Estimated by a model fitted to DFT

compound	symmetry	system	method	remark	result
theta-Al2O3	C2/m	Sn on Al's site next to W on Al's site	surrogate HSE06	-	pair binding energy (neutral defects, isolated defects minus complex) 0.58 eV
HfO2	Pca21	Si on Hf's site next to Te on O's site	ML-predicted HSE06	shallow levels aren't counted	(0/2-) charge transition level above the VBM 5.29 eV